Properties predicted by machine learning for real and hypothetical materials:

Q: What does ML-r2SCAN+U give for BeFe(PO4)2 (space group C2/m)?
A: The elastic stiffness constant C11 is 124 GPa.